Machine-learning estimates, not calculations

{"formula": "P63/mmc WB2(10-12) on P42/mnm MnF2(101)", "xc": "estimated r2SCAN+rVV10", "remark": "this method failed a lab check: work of separation", "work of interfacial separation [J/m^2]": 1.43}
{"formula": "OsO2 (101)–Ni (111) interface", "xc": "estimated r2SCAN+rVV10", "remark": "this method has passed no lab check, and failed one on pairs that react", "work of separation (WoS) [J/m^2]": 2.75}
{"formula": "cubic KCl (100)/tetragonal SrHBr (001)", "xc": "estimated r2SCAN+rVV10", "work of interfacial separation [J/m^2]": 0.3}
{"formula": "hexagonal Pt2Si3 (10-10)/cubic MgSe (100)", "xc": "estimated r2SCAN+rVV10", "remark": "this method failed a lab check: work of separation", "work of interfacial separation [J/m^2]": 0.64}
{"formula": "orthorhombic NiFe2O4 (100) [spinel (110)]/cubic NaF (100)", "xc": "estimated r2SCAN+rVV10", "work of interfacial separation [J/m^2]": 0.61}
{"formula": "Al-terminated Nb2AlC (0001)–Li (110) interface", "xc": "estimated r2SCAN+rVV10", "remark": "this method has passed no lab check, and failed one on pairs that react", "work of separation (WoS) [J/m^2]": 2.07}
{"formula": "β′-TaRu (101)/β-Mg2Si (110)", "xc": "estimated r2SCAN+rVV10", "remark": "this method failed a lab check: work of separation", "work of interfacial separation [J/m^2]": 3.15}
{"formula": "tetragonal Ba2CaWO6 (110)/tetragonal GeO2 (110)", "xc": "estimated r2SCAN+rVV10", "work of interfacial separation [J/m^2]": 1.53}
{"formula": "L12 VIr3 (100)/cubic TiIr3 (110)", "xc": "estimated r2SCAN+rVV10", "work of interfacial separation [J/m^2]": 6.01}
{"formula": "bcc Nb (110)/monoclinic MgV2O6 (001)", "xc": "estimated r2SCAN+rVV10", "remark": "this method failed a lab check: work of separation", "work of interfacial separation [J/m^2]": 2.53}
{"formula": "monoclinic InGa3N4 (010) [wurtzite (11-20)]/defect chalcopyrite ZnAl2Se4 (100)", "xc": "estimated r2SCAN+rVV10", "work of interfacial separation [J/m^2]": 0.57}
{"formula": "P-3m1 SnSe2(0001) on P63/mmc MoSe2(0001)", "xc": "estimated r2SCAN+rVV10", "work of interfacial separation [J/m^2]": 0.27}
{"formula": "Fd-3m HfMo2(110) on Pbam Ti9Se2(010)", "xc": "estimated r2SCAN+rVV10", "work of interfacial separation [J/m^2]": 3.42}
{"formula": "orthorhombic PbO (100)/orthorhombic LaFeO3 (110)", "xc": "estimated r2SCAN+rVV10", "work of interfacial separation [J/m^2]": 0.59}
{"formula": "tetragonal Nb4N5 (100)/bcc V (100)", "xc": "estimated r2SCAN+rVV10", "work of interfacial separation [J/m^2]": 4.81}
{"formula": "Zr-terminated CaZrO3 (010)–Co (0001) interface", "xc": "estimated r2SCAN+rVV10", "remark": "this method failed a lab check: a work of adhesion's change between two substrates", "work of separation (WoS) [J/m^2]": 1.5}
{"formula": "NbSi2 (0001)–Li (110) interface", "xc": "estimated r2SCAN+rVV10", "remark": "this method has passed no lab check, and failed one on pairs that react", "work of separation (WoS) [J/m^2]": 2.04}
{"formula": "cubic Ca (110)/tetragonal Ga2AsP (100) [zincblende (110)]", "xc": "estimated r2SCAN+rVV10", "remark": "this method failed a lab check: work of separation", "work of interfacial separation [J/m^2]": 2.32}
{"formula": "cubic PdCu3 (110)/C15 PrMg2 (110)", "xc": "estimated r2SCAN+rVV10", "work of interfacial separation [J/m^2]": 3.14}
{"formula": "ZrSi2 (001)–NiAl (110) interface", "xc": "estimated r2SCAN+rVV10", "remark": "this method has passed no lab check, and failed one on pairs that react", "work of separation (WoS) [J/m^2]": 2.71}
{"formula": "Pbcn Mo2C(010) on P6/mmm ThNi2(0001)", "xc": "estimated r2SCAN+rVV10", "work of interfacial separation [J/m^2]": 4.68}
{"formula": "C15 PrMg2 (100)/rhombohedral Ca2PI (10-14)", "xc": "estimated r2SCAN+rVV10", "remark": "this method failed a lab check: work of separation", "work of interfacial separation [J/m^2]": 1.01}
{"formula": "rhombohedral PdCoO2 (0001)/orthorhombic LaGaO3 (110)", "xc": "estimated r2SCAN+rVV10", "remark": "this method failed a lab check: work of separation", "work of interfacial separation [J/m^2]": 1.92}
{"formula": "ZrSi2-type HfGe2 (021)/orthorhombic Pd3Te2 (010)", "xc": "estimated r2SCAN+rVV10", "work of interfacial separation [J/m^2]": 1.97}